Machine-learning estimates, not calculations

Within estimated r²SCAN+rVV10, scheelite-type CaWO₄(101) covered by rhombohedral MgAl₂Se₄(0001) is found to have a work of separation of 0.29 J/m². cubic Ca(110) covered by monoclinic Cu₆Sn₅(001) was studied in estimated r²SCAN+rVV10, where its work of separation equals 2.05 J/m².